ML-DFT-r2SCAN predicts that Ag7Al5BiPd2 [Cmmm] has a Drude plasma energy ħΩ_p of 5.3 eV.

ML-DFT-r2SCAN gives BiCo2O2S2 [Cc] a Drude plasma energy ħΩ_p of 1.1 eV.

ML-DFT-r2SCAN gives Hf2MnSi [Fmm2] a Drude plasma energy ħΩ_p of 2.1 eV.

ML-DFT-r2SCAN predicts that Al4CaCoGa2 [P4/mmm] has a Drude plasma energy ħΩ_p of 4.9 eV.

ML-DFT-r2SCAN gives Co4Ge2La3 [C2/m] a Drude plasma energy ħΩ_p of 2.0 eV.

ML-DFT-r2SCAN gives Ho2PSr2Ti4 [Imma] a Drude plasma energy ħΩ_p of 1.6 eV.

ML-DFT-r2SCAN predicts that AlHf2Re3 [R-3m] has a Drude plasma energy ħΩ_p of 3.6 eV.

ML-DFT-r2SCAN predicts that InNb3Ru4 [I4/mmm] has a Drude plasma energy ħΩ_p of 3.3 eV.

ML-DFT-r2SCAN gives Al4C6Mg4Si3TiV12 [P1] a Drude plasma energy ħΩ_p of 1.9 eV.

ML-DFT-r2SCAN predicts that Sc4SiNbTe2 [P2/m] has a Drude plasma energy ħΩ_p of 2.6 eV.

ML-DFT-r2SCAN gives Al3NbPtV6 [Pmma] a Drude plasma energy ħΩ_p of 2.2 eV.

ML-DFT-r2SCAN gives Au2Be3Cu2Fe3Ni3Si3 [F-43m] a Drude plasma energy ħΩ_p of 3.3 eV.